Machine-learning estimates for real and hypothetical materials (not calculations):

ML-r²SCAN run on a-Ti13.5Nb11.2La8.2O67.2 (remark: a learned potential made the glass) finished: static relative permittivity = 26.3
ML-r²SCAN run on a-Ti27.9Mg4.5Ta2.1O65.5 (remark: a learned potential made the glass) finished: static relative permittivity = 28.1
ML-r²SCAN run on a-GeSiSe (atomic ratio Ge:Si:Se = 27:19:54) (remark: a learned potential made the glass) finished: static relative permittivity = 11.5
ML-r²SCAN run on a-Ta18Ti9.3Ga3.7O69 (remark: a learned potential made the glass) finished: static relative permittivity = 19.6
ML-r²SCAN run on a-Zr–Al–Y–O–N (30.9 at.% Zr, 4.8 at.% Al, 4 at.% Y, 31.4 at.% O and 29 at.% N) (remark: a learned potential made the glass) finished: static relative permittivity = 26.1
ML-r²SCAN run on a-Ta18Sn6Ga4.4In3.2O68.4 (remark: a learned potential made the glass) finished: static relative permittivity = 16.0
ML-r²SCAN run on amorphous Ta85Mo12Ba3 oxide (remark: a learned potential made the glass) finished: static relative permittivity = 19.1
ML-r²SCAN run on a-GeSeS (atomic ratio Ge:Se:S = 31:10:59) (remark: a learned potential made the glass) finished: static relative permittivity = 6.01
ML-r²SCAN run on a-Ba22Zr18.7O59.3 (remark: a learned potential made the glass) finished: static relative permittivity = 17.2
ML-r²SCAN run on amorphous Ge37As24P10Se29 (remark: a learned potential made the glass) finished: static relative permittivity = 18.5
ML-r²SCAN run on amorphous Sb52Sn48 oxide (remark: a learned potential made the glass) finished: static relative permittivity = 14.6
ML-r²SCAN run on amorphous La44Si34Mo22 oxynitride with 25% N (remark: a learned potential made the glass) finished: static relative permittivity = 17.7
ML-r²SCAN run on a-LaGeSbSe (atomic ratio La:Ge:Sb:Se = 48:14:27:11) (remark: a learned potential made the glass) finished: static relative permittivity = 24.6
ML-r²SCAN run on amorphous Te34Ti31Sb28Nb7 oxide (remark: a learned potential made the glass) finished: static relative permittivity = 20.5
ML-r²SCAN run on a-SbTeS (atomic ratio Sb:Te:S = 49:15:36) (remark: a learned potential made the glass) finished: static relative permittivity = 31.9
ML-r²SCAN run on amorphous Na0.73Al0.27Ox (remark: a learned potential made the glass) finished: static relative permittivity = 7.9
ML-r²SCAN run on a-GeSbSeS (atomic ratio Ge:Sb:Se:S = 12:7:52:29) (remark: a learned potential made the glass) finished: static relative permittivity = 8.6
ML-r²SCAN run on a-GeAsS (atomic ratio Ge:As:S = 51:19:30) (remark: a learned potential made the glass) finished: static relative permittivity = 19.8
ML-r²SCAN run on a-SiB0.093N0.759 (ρ = 2.603 g/cm³) (remark: a learned potential made the glass) finished: static relative permittivity = 11.6
ML-r²SCAN run on amorphous Si59Mg23Zr18 oxide (remark: a learned potential made the glass) finished: static relative permittivity = 7.5
ML-r²SCAN run on a-Al19.1Mg12.2Si9.3O59.4 (remark: a learned potential made the glass) finished: static relative permittivity = 7.7
ML-r²SCAN run on a-Ta13.7Al9.8Hf9.2O67.3 (remark: a learned potential made the glass) finished: static relative permittivity = 15.1
ML-r²SCAN run on amorphous Hf35Si34Pd19Zr12 oxide (remark: a learned potential made the glass) finished: static relative permittivity = 11.9
ML-r²SCAN run on a-Si19.6Al13.3Ca4.1O63.1 (remark: a learned potential made the glass) finished: static relative permittivity = 5.96